Surrogate-model predictions

1. film of cubic DyH2(111) on hexagonal BaTiSi3O9(0001): ML-r2SCAN+rVV10 (remark: this method failed a lab check: work of separation) separation work 1.84 J/m^2